Estimated by a model fitted to DFT

estimated HSE06 run on monoclinic InGaZnO4 (IGZO) (space group #10), beryllium–titanium defect pair (Be(Ga)–Ti(In)), ordered mixed crystal finished: pair binding energy (positive = bound) for Fermi level at the conduction band minimum = 0.35 eV
ML-predicted HSE06 run on zircon-type hafnium silicate, aluminum–cobalt defect pair (Al(Hf)–Co(i)) (remark: shallow levels aren't counted) finished: donor level (+/0) above E_v = 3.81 eV
surrogate HSE06 run on wurtzite GaN (space group P63mc), interstitial H next to interstitial Li finished: pair binding energy (positive = bound) for Fermi level at the valence band maximum = -0.23 eV
ML-estimated HSE06 run on β-silicon nitride, hafnium–vacancy defect pair (Hf(Si)–V(Si)) finished: pair binding energy (positive = bound) for (Hf(Si)–V(Si))′′′′ from Hf(Si)^× + V(Si)′′′′ = 1.41 eV
ML-HSE06 run on monoclinic zirconia (space group #14), antimony–potassium defect pair (Sb(Zr)–K(i)) (remark: shallow levels aren't counted) finished: transition level (2+/0) above E_v = 3.34 eV
surrogate HSE06 run on cubic Y2O3 (space group Ia-3), Ca on Y's site next to Li on Y's site finished: pair binding energy (positive = bound) for neutral defects = 1.07 eV
estimated HSE06 run on alpha-Al2O3 (space group R-3c), Ca on Al's site next to Nb on Al's site finished: pair binding energy (positive = bound) for (Ca(Al)–Nb(Al))^•• from Ca(Al)^× + Nb(Al)^•• = 0.46 eV
surrogate HSE06 run on zinc-blende gallium phosphide (space group #216), Na(i) diffusion, q=+1 finished: migration barrier = 1.04 eV
ML-estimated HSE06 run on tetragonal rutile tin dioxide, hafnium–zinc defect pair (Hf(Sn)–Zn(Sn)) finished: pair binding energy (positive = bound) for (Hf(Sn)–Zn(Sn))′ from Hf(Sn)^× + Zn(Sn)′ = 0.51 eV
surrogate HSE06 run on cubic Sc2O3 (space group Ia-3), Ta on Sc's site next to interstitial K finished: pair binding energy (positive = bound) for (Ta(Sc)–K(i))^••• from Ta(Sc)^•• + K(i)^• = -0.3 eV
estimated HSE06 run on rutile (titanium dioxide), gallium–tungsten defect pair (Ga(O)–W(Ti)) finished: pair binding energy (positive = bound) for (Ga(O)–W(Ti))^••••••• from Ga(O)^••••• + W(Ti)^•• = -0.3 eV
ML-predicted HSE06 run on quartz (silica) (space group #154), arsenic–nitrogen defect pair (As(Si)–N(i)) finished: pair binding energy (positive = bound) for (As(Si)–N(i))^••• from As(Si)^• + N(i)^•• = -2.21 eV
surrogate HSE06 run on beta-gallium oxide, calcium–magnesium defect pair (Ca(Ga)–Mg(Ga)) finished: pair binding energy (positive = bound) for neutral defects = 0.55 eV
ML-predicted HSE06 run on orthorhombic Si2N2O (disilicon dinitride oxide) (space group #36), nitrogen–strontium defect pair (N(O)–Sr(Si)) finished: pair binding energy (positive = bound) for Fermi level at the conduction band minimum = -1.69 eV
ML-predicted HSE06 run on 3C-silicon carbide (space group #216), Ca(i) diffusion, q=+2 finished: migration barrier = 2.07 eV
ML-estimated HSE06 run on zinc-blende aluminum arsenide, lanthanum–nickel defect pair (La(Al)–Ni(i)) finished: pair binding energy (positive = bound) for neutral defects = 0.19 eV